Surrogate-model predictions

When the complex formed by a missing Hf atom and a Cu interstitial in monoclinic hafnium oxide in P21/c is calculated with ML-estimated HSE06, the binding energy for (v(Hf)-Cu(i))^•• from v(Hf)^× + Cu(i)^•• (energy cost of separating the pair) is 1.86 eV. We ran estimated HSE06 on the complex formed by a H interstitial and a Mn interstitial in beta-gallium oxide and found that its binding energy for neutral defects (energy cost of separating the pair) is 0.23 eV. We ran ML-estimated HSE06 on the complex formed by substitutional In on the Al site and substitutional O on the N site in wurtzite aluminum nitride and found that its binding energy for (In(Al)-O(N))′ from In(Al)^× + O(N)′ (energy cost of separating the pair) is 1.22 eV. We ran ML-HSE06 on the complex formed by Ge on a lattice site and Pd on a lattice site in silicon-I and found that its binding energy for (Ge(Si)-Pd(Si))′ from Ge(Si)^× + Pd(Si)′ (energy cost of separating the pair) is 0.01 eV. We ran estimated HSE06 on the complex formed by substitutional Cu on the Zr site and substitutional Mo on the Zr site in monoclinic zirconia in P21/c and found that its binding energy for (Cu(Zr)-Mo(Zr))^• from Cu(Zr)′ + Mo(Zr)^•• (energy cost of separating the pair) is 0.79 eV. When Ga on In's site next to P on In's site in bixbyite In2O3 in Ia-3 is calculated with estimated HSE06, the binding energy for Fermi level at the host's own trapped hole's level (energy cost of separating the pair) is 0.16 eV. We ran surrogate HSE06 on the complex formed by substitutional As on the Si site and substitutional Be on the Si site in alpha-quartz silica and found that its binding energy for (As(Si)-Be(Si))^× from As(Si)^• + Be(Si)′ (energy cost of separating the pair) is 1.55 eV. We ran ML-predicted HSE06 on the complex formed by substitutional Ca on the Ga site and a N self-interstitial in wurtzite gallium nitride and found that its binding energy for (Ca(Ga)-N(i))^•• from Ca(Ga)^× + N(i)^•• (energy cost of separating the pair) is 1.92 eV. When the complex formed by substitutional Ti on the Si site and substitutional Ti on the Si site in 4H-silicon carbide in P63mc is calculated with estimated HSE06, the binding energy for (Ti(Si)-Ti(Si))^× from Ti(Si)^× + Ti(Si)^× (energy cost of separating the pair) is 0.11 eV. We ran surrogate HSE06 on Al on Si's site next to interstitial C in β-Si3N4 in P63/m and found that its binding energy for (Al(Si)-C(i))^× from Al(Si)′ + C(i)^• (energy cost of separating the pair) is 0.94 eV. We ran estimated HSE06 on the complex formed by substitutional B on the In site and a missing In atom in CuAu-I ordered In0.5Ga0.5As (alloy with ordered site occupancy) and found that its binding energy for neutral defects (energy cost of separating the pair) is 0.1 eV.